# Approximate values from a learned model for real and hypothetical materials (not simulated directly)

Formula & Symmetry & Functional & Remark & Result \\
\hline
Cu$_{2}$Na$_{4}$K$_{3}$Sb$_{6}$S$_{3}$ & #9 & ML-r2SCAN+rVV10 & - & predicted band gap 0.0 eV \\
monoclinic SrGa$_{4}$O$_{7}$ (001) on a tetragonal CdZnTe$_{2}$ (001) [zincblende (100)] substrate & - & ML-r2SCAN+rVV10 & this method failed a lab check & work of separation 0.9 J/m² \\